crystal & symmetry & system & theory & result \\
\hline
Sr$_2$NiPdH$_6$ & No. 225 & (110) surface & an ML model of the study of adsorption in HSE06+D4 (starting from r²SCAN's structures) & Cl adsorption energy (HSE06+D4) -1.96 eV \\
Mg$_2$Au$_2$Ga & No. 127 & (100) surface & ML-r²SCAN & E$_{ads}$(N) from r2SCAN 0.30 eV \\
Sc$_2$BIn & No. 123 & (110) surface & an ML model of the study of adsorption in HSE06+D4 (starting from r²SCAN's structures) & S adsorption energy (HSE06+D4) -3.46 eV \\
LaFeCo$_4$ & No. 187 & (10$\bar{1}$0) surface & ML-r²SCAN & E$_{ads}$(N) from r2SCAN -1.92 eV \\